Rough figures, taken from calculations and perturbed at random.

Next is the CdO (100)/La2GeI2 (0001) interface, where approximate r²SCAN+rVV10 with HSE06 band edges puts the E_c(CdO) - E_c(La2GeI2) at -0.28 eV.
The predicted E_c(PbS) - E_c(InTaO4) for the PbS (110)/InTaO4 (110) interface, using approximate r²SCAN+rVV10 with HSE06 band edges, is -1.62 eV.
Approximate r²SCAN+rVV10 with HSE06 band edges E_c(SrSnO3) - E_c(Sc2Te3) for the SrSnO3 (001)/Sc2Te3 (001) interface: about -1.00 eV.
The short answer is that the approximate r²SCAN+rVV10 with HSE06 band edges E_c(K2PdCl6) - E_c(SrSiO3) for the K2PdCl6 (100)/SrSiO3 (10-1) interface is -4.94 eV.
Checked the approximate r²SCAN+rVV10 with HSE06 band edges E_c(BaCu2S2) - E_c(NaYS2) for Pnma BaCu2S2(101) on R-3m NaYS2(0001) and got 0.66 eV.
The approximate r²SCAN+rVV10 with HSE06 band edges E_c(CuAlTe2) - E_c(Mg2GeO4) for the CuAlTe2 (110)/Mg2GeO4 (110) interface is -0.2 eV.
In the approximate r²SCAN+rVV10 with HSE06 band edges description of the RuS2 (100)/tetragonal PbTiO3 (100) interface, the E_c(RuS2) - E_c(PbTiO3) is -1.72 eV.
Going by approximate r²SCAN+rVV10 with HSE06 band edges, the E_c(AlGaAs2) - E_c(TiS2) for the AlGaAs2 (001) [zincblende (100)]/TiS2 (0001) interface should be about 1.22 eV.
For the RbErO2 (10-14)/GaSb (110) interface (remark: 4f levels left out), we find the approximate r²SCAN+rVV10 with HSE06 band edges E_c(RbErO2) - E_c(GaSb) to be about 1.88 eV.
For the E_c(Bi2Sn2O7) - E_c(PbS) of the Bi2Sn2O7 (110)/PbS (110) interface, approximate r²SCAN+rVV10 with HSE06 band edges yields -0.09 eV.
The approximate r²SCAN+rVV10 with HSE06 band edges prediction for the E_c(Ag4SiO4) - E_c(GeS) of P42/n Ag4SiO4(101) on Pnma GeS(100) is -1.06 eV.
For the ZnSiAs2 (100)/InGaN2 (100) [wurtzite (11-20)] interface, we find the approximate r²SCAN+rVV10 with HSE06 band edges E_c(ZnSiAs2) - E_c(InGaN2) to be 0.82 eV.
